Learned estimates of DFT results

When the β-AlIn0.5Ga0.5O3/β-AlIn0.25Ga0.75O3 heterojunction, coherently strained to (−201)-oriented β-Al0.25Ga1.75O3 is calculated with an ML model of a dielectric-dependent hybrid + spin-orbit coupling (remark: this method failed a lab check), the conduction-band edge of β-AlIn0.25Ga0.75O3 above that of β-AlIn0.5Ga0.5O3 is 0.4 eV.
When KTaO3/AgTa0.25Nb0.75O3 on K0.5Na0.5NbO3(001) is calculated with an ML model of a dielectric-dependent hybrid + spin-orbit coupling (remark: this method failed a lab check), the conduction-band edge of AgTa0.25Nb0.75O3 above that of KTaO3 is -0.5 eV.
We ran an ML model of a dielectric-dependent hybrid + spin-orbit coupling on the Sr0.5Pb0.5TiO3/PbTiO3 heterojunction, coherently strained to (001)-oriented Sr0.5Pb0.5SnO3 (remark: this method failed a lab check) and found that its conduction-band edge of PbTiO3 above that of Sr0.5Pb0.5TiO3 is -0.1 eV.
We ran an ML model of a dielectric-dependent hybrid + spin-orbit coupling on the PbZr0.25Sn0.75O3/KNbO3 heterojunction, coherently strained to (001)-oriented PbZr0.25Sn0.75O3 (remark: this method failed a lab check) and found that its conduction-band edge of KNbO3 above that of PbZr0.25Sn0.75O3 is -1.4 eV.
We ran an ML model of a dielectric-dependent hybrid + spin-orbit coupling on the PbZr0.5Ti0.5O3/SrZr0.75Hf0.25O3 heterojunction, coherently strained to (001)-oriented KNbO3 (remark: this method failed a lab check) and found that its conduction-band edge of SrZr0.75Hf0.25O3 above that of PbZr0.5Ti0.5O3 is 1.5 eV.
When the β-Al0.5In0.25Ga1.25O3/β-AlIn0.5Ga0.5O3 heterojunction, coherently strained to (−201)-oriented β-AlGaO3 is calculated with an ML model of a dielectric-dependent hybrid + spin-orbit coupling (remark: this method failed a lab check), the conduction-band edge of β-AlIn0.5Ga0.5O3 above that of β-Al0.5In0.25Ga1.25O3 is 0.0 eV.
We ran an ML model of a dielectric-dependent hybrid + spin-orbit coupling on the LaAl0.5In0.5O3/Sr0.5Pb0.5TiO3 heterojunction, coherently strained to (001)-oriented SrHfO3 (remark: this method failed a lab check) and found that its conduction-band edge of Sr0.5Pb0.5TiO3 above that of LaAl0.5In0.5O3 is -2.5 eV.
We ran an ML model of a dielectric-dependent hybrid + spin-orbit coupling on the NaSbO3/LaAl0.75Y0.25O3 heterojunction, coherently strained to (001)-oriented K0.5Ag0.5TaO3 (remark: this method failed a lab check) and found that its conduction-band edge of LaAl0.75Y0.25O3 above that of NaSbO3 is 3.8 eV.
When β-Al0.75In0.5Ga0.75O3/β-Al0.25In0.25Ga1.5O3 on β-Al0.5In0.5GaO3(001) is calculated with an ML model of a dielectric-dependent hybrid + spin-orbit coupling (remark: this method failed a lab check), the conduction-band edge of β-Al0.25In0.25Ga1.5O3 above that of β-Al0.75In0.5Ga0.75O3 is -0.1 eV.
When the PbHf0.75Ti0.25O3/BiInO3 heterojunction, coherently strained to (001)-oriented PbHf0.75Ti0.25O3 is calculated with an ML model of a dielectric-dependent hybrid + spin-orbit coupling (remark: this method failed a lab check), the conduction-band edge of BiInO3 above that of PbHf0.75Ti0.25O3 is 0.1 eV.
When the KTa0.25Nb0.75O3/PbZr0.25Ti0.75O3 heterojunction, coherently strained to (001)-oriented La0.5Y0.5Ga0.75In0.25O3 is calculated with an ML model of a dielectric-dependent hybrid + spin-orbit coupling (remark: this method failed a lab check), the conduction-band edge of PbZr0.25Ti0.75O3 above that of KTa0.25Nb0.75O3 is 0.4 eV.
We ran an ML model of a dielectric-dependent hybrid + spin-orbit coupling on the BaTiO3/NaSbO3 heterojunction, coherently strained to (001)-oriented KTaO3 (remark: this method failed a lab check) and found that its conduction-band edge of NaSbO3 above that of BaTiO3 is -1.2 eV.
We ran an ML model of a dielectric-dependent hybrid + spin-orbit coupling on β-Al0.5In0.25Ga1.25O3/β-Al1.5Ga0.5O3 on β-Ga2O3(010) (remark: this method failed a lab check) and found that its conduction-band edge of β-Al1.5Ga0.5O3 above that of β-Al0.5In0.25Ga1.25O3 is 1.2 eV.
When β-Al0.5In0.25Ga1.25O3/β-In0.5Ga1.5O3 on β-Al0.75Ga1.25O3(001) is calculated with an ML model of a dielectric-dependent hybrid + spin-orbit coupling (remark: this method failed a lab check), the conduction-band edge of β-In0.5Ga1.5O3 above that of β-Al0.5In0.25Ga1.25O3 is -0.6 eV.
We ran an ML model of a dielectric-dependent hybrid + spin-orbit coupling on the SrSnO3/SrHf0.25Ti0.75O3 heterojunction, coherently strained to (001)-oriented BiAl0.75Lu0.25O3 (remark: this method failed a lab check) and found that its conduction-band edge of SrHf0.25Ti0.75O3 above that of SrSnO3 is -0.3 eV.
When the β-Al0.75Ga1.25O3/β-Al0.75In0.5Ga0.75O3 heterojunction, coherently strained to (010)-oriented β-Al1.5In0.5O3 is calculated with an ML model of a dielectric-dependent hybrid + spin-orbit coupling (remark: this method failed a lab check), the conduction-band edge of β-Al0.75In0.5Ga0.75O3 above that of β-Al0.75Ga1.25O3 is -0.8 eV.
We ran an ML model of a dielectric-dependent hybrid + spin-orbit coupling on the KNbO3/PbSn0.5Ti0.5O3 heterojunction, coherently strained to (001)-oriented BaTiO3 (remark: this method failed a lab check) and found that its conduction-band edge of PbSn0.5Ti0.5O3 above that of KNbO3 is 1.0 eV.
When LaScO3/Sr0.5Ca0.5Sn0.25Ti0.75O3 on CaZrO3(001) is calculated with an ML model of a dielectric-dependent hybrid + spin-orbit coupling (remark: this method failed a lab check), the conduction-band edge of Sr0.5Ca0.5Sn0.25Ti0.75O3 above that of LaScO3 is -2.4 eV.
We ran an ML model of a dielectric-dependent hybrid + spin-orbit coupling on KTaO3/BaTi0.75Ge0.25O3 on La0.5Y0.5Sc0.5Lu0.5O3(001) (remark: this method failed a lab check) and found that its conduction-band edge of BaTi0.75Ge0.25O3 above that of KTaO3 is -0.2 eV.
When the NaTaO3/LaScO3 heterojunction, coherently strained to (001)-oriented SrZr0.5Sn0.5O3 is calculated with an ML model of a dielectric-dependent hybrid + spin-orbit coupling (remark: this method failed a lab check), the conduction-band edge of LaScO3 above that of NaTaO3 is 2.2 eV.
We ran an ML model of a dielectric-dependent hybrid + spin-orbit coupling on the β-AlIn0.25Ga0.75O3/β-Al0.5In0.5GaO3 heterojunction, coherently strained to (−201)-oriented β-In0.25Ga1.75O3 (remark: this method failed a lab check) and found that its conduction-band edge of β-Al0.5In0.5GaO3 above that of β-AlIn0.25Ga0.75O3 is -0.4 eV.
When the PbTi0.25Ge0.75O3/Ca0.5Pb0.5ZrO3 heterojunction, coherently strained to (001)-oriented SrTiO3 is calculated with an ML model of a dielectric-dependent hybrid + spin-orbit coupling (remark: this method failed a lab check), the conduction-band edge of Ca0.5Pb0.5ZrO3 above that of PbTi0.25Ge0.75O3 is 1.9 eV.
When the LaGaO3/Ba0.5Pb0.5SnO3 heterojunction, coherently strained to (001)-oriented Ba0.5Sr0.5TiO3 is calculated with an ML model of a dielectric-dependent hybrid + spin-orbit coupling (remark: this method failed a lab check), the conduction-band edge of Ba0.5Pb0.5SnO3 above that of LaGaO3 is -2.3 eV.
When the BaSn0.25Ti0.75O3/Ba0.5Sr0.5GeO3 heterojunction, coherently strained to (001)-oriented Sr0.5Ca0.5TiO3 is calculated with an ML model of a dielectric-dependent hybrid + spin-orbit coupling (remark: this method failed a lab check), the conduction-band edge of Ba0.5Sr0.5GeO3 above that of BaSn0.25Ti0.75O3 is -1.6 eV.